Estimates, from a fitted model

Columns: ML-estimated lattice constant [ångströms]; ML-estimated thermal conductivity [W/(m K)]; ML-estimated Young's modulus [GPa]; ML-estimated Vickers hardness [HV]; ML-estimated highest Γ-point phonon frequency [cm⁻¹]
cubic Mg4KAs2P10 (Im-3) | 8.89, 2.63, 68, 504, 474
trigonal Fe2N0.65C0.2565F0.0135 (P-31m) | 5.156, 5.9, 201, 787, 817
hexagonal P2GaN (P63/mmc) | 4.459, 11.9, 138, 937, 747
Ca0.52Nd1.48CoO4 (I4/mmm) | 4.473, 2.43, 175, 849, 684
tetragonal Ce3Li29Si4B10 (P4/nmm) | 8.92, 2.88, 57, 359, 743
cubic Cu3Se2F2 (I213) | 8.28, 4.72, 45.9, 177, 359
tetragonal Ba2Mg0.0285AgHg0.9215O4.007 (P4/mmm) | 4.128, 1.73, 73, 352, 580
MnNi2P2 (I4/mmm) | 4.412, 15.4, 190, 705, 441
hexagonal CuFTb (P-62m) | 4.776, 17.7, 110, 485, 307
cubic Fe1.83V0.92Al0.55Ga0.7 intermetallic (Fm-3m) | 6.111, 10.1, 247, 729, 371
tetragonal calcium gallium germanide CaGa3Ge (I4/mmm) | 4.623, 16.5, 59, 323, 245
Rb2HgPdBr6 (I4/mmm) | 8.77, 0.497, 22.4, 92, 242
rhombohedral cerium strontium cobalt sulfide Ce0.69Sr0.31CoS3 (R-3c) | 8.79, 1.70, 96, 410, 379
tetragonal PrAsGe (P4/nmm) | 4.313, 5.8, 110, 444, 236
cubic dysprosium copper carbide Dy3CuC (Pm-3m) | 4.618, 2.35, 101, 414, 360
cubic manganese copper silver nitride Mn3Cu0.65Ag0.35N0.91 (Pm-3m) | 3.914, 9.9, 207, 823, 571
HoTi0.85Hf0.15Ge (P4/nmm) | 4.076, 8.7, 130, 477, 259
tetragonal cobalt silver arsenide CoAgAs2 (P4/nmm) | 3.845, 12.1, 111, 370, 284
cubic P0.5GaSb0.5 (F-43m) | 5.853, 12.2, 105, 679, 355
Na2Cd3GeAs4 (I4/mmm) | 5.197, 1.38, 48.8, 236, 252
trigonal Mg3Ga intermetallic (P-3c1) | 6.91, 51, 58, 228, 284
tetragonal SmMn2Ge1.43Si0.57 (I4/mmm) | 4.059, 3.44, 156, 558, 350
cubic Al0.5Yb0.5Ru intermetallic (Pm-3m) | 4.855, 24.9, 161, 454, 317
Sr5Al2In2IrClO13 (P63/mmc) | 5.701, 2.31, 130, 716, 816
cubic gallium telluride Ga3Te (Im-3m) | 5.336, 22.4, 61, 128, 184
cubic Cs2SnI2.36Br3.64 (Fm-3m) | 11.05, 0.444, 14.1, 69, 200
cubic TaCaZrHfC4 (Fm-3m) | 5.343, 18.2, 336, 1921, 736
cubic potassium aluminum indium sulfide KAl4InS8 (F-43m) | 8.52, 1.31, 44.5, 302, 520
rhombohedral BaCrO12P3Sn (R-3) | 7.77, 2.78, 106, 731, 1197
hexagonal cerium vanadium germanide CeV6Ge6 (P6/mmm) | 5.431, 3.68, 241, 799, 356
hexagonal europium magnesium germanide EuMgGe (P-62m) | 5.872, 2.30, 81, 346, 247
Bi2Br12Rb4Zn (R-3m) | 10.12, 0.257, 20.2, 67, 200